Neural-network predictions for known or invented materials (not simulated directly):

Bi2 Pd2 Sc2 Zr1 [R-3m] | ML-DFT-r2SCAN | heat of formation: -0.72 eV per atom
Si3Rh [P-6m2], (11-22) surface | an ML model of the study of adsorption in HSE06 (starting from r2SCAN's structures) | ΔE<sub>ads</sub>(CO) at the HSE06 level: -0.79 eV
F6 Mg1 Mn1 [P-31c] | ML-r2SCAN+U | m<sub>e</sub>*: 12.4 m0
Li(110)/Nb<sub>2</sub>C(01−11) (anti-CdI2 structure) | ML-r2SCAN+rVV10 (remark: this method failed a lab check) | ideal work of separation (W<sub>sep</sub>): 2.03 J/m^2